Provenance: each value below was estimated by a machine-learned model emulating the named method, and none was calculated or measured. Some random noise has been added.

When the V$_{\mathrm{B}}$-Cl$_{\mathrm{i}}$ complex in h-BN (P6$_{3}$/mmc, #194) is treated with ML-estimated HSE06, the E$_{b}$ (positive means attraction) for neutral defects is 5.04 eV.
In ML-estimated HSE06, the pairing energy (isolated defects minus complex) for neutral pair from neutral constituents associated with the nitrogen–fluorine complex (Nᵢ–Fᵢ) in zincblende ZnS (F-43m, no. 216) is 1.79 eV.
Evaluating the binding energy for neutral defects (isolated defects minus complex) for the H–Y complex (H_i–Y_In) in bixbyite indium oxide with ML-estimated HSE06 gives 0.32 eV.
For a defect pair of the Sc interstitial and an As substitutional on O (Sc_i–As_O) in rhombohedral perovskite LaAlO3, ML-estimated HSE06 gives the pairing energy (isolated defects minus complex) for neutral pair from neutral constituents as about 5.1 eV.
For a system consisting of Co on Sn's site next to Mn on Sn's site in rutile SnO2 (P42/mnm), the ML-estimated HSE06 binding energy (positive if they attract) (between neutral defects) is 0.8 eV.
When a nearest-neighbor Co_i–H_O pair in θ-Al2O3 is treated with ML-estimated HSE06, the binding energy (positive if they attract) (between neutral defects) is 3.3 eV.
With the ML-estimated HSE06 functional, the binding energy (positive if they attract) (between neutral defects) for an Agᵢ-Oᵢ pair in SeZn works out to 2.0 eV.
Checked the ML-estimated HSE06 association energy (positive if bound) for neutral pair from neutral constituents for N-site H adjacent to O in an interstitial position in wurtzite AlN (P63mc) and got 4.5 eV.
Turning to a nearest-neighbor Sb$_{\mathrm{Ga}}$–Y$_{\mathrm{Ga}}$ pair in beta-Ga$_2$O$_3$, the ML-estimated HSE06 binding energy (positive if they attract) (between neutral defects) amounts to 0.39 eV.
According to ML-estimated HSE06, the binding energy (positive if they attract) (between neutral defects) for O-site Bi neighboring Y-site P in cubic Y2O3 equals 5.3 eV.
The complex binding energy for neutral defects (> 0 is attractive) that ML-estimated HSE06 assigns to F on O's site next to Y on Cu's site in Cu2O (Pn-3m) is about 1.8 eV.
